Surrogate-model predictions

monoclinic HfO₂, yttrium-on-hafnium substitution neighboring an indium-on-hafnium substitution (YHf–InHf) by ML-hybrid DFT (HSE06) (remark: shallow levels aren't counted) => (0/-2) CTL above the VBM 1.13 eV